## rhombohedral Th2Co7
ML-r²SCAN results
reflectance at the dip minimum: 56 %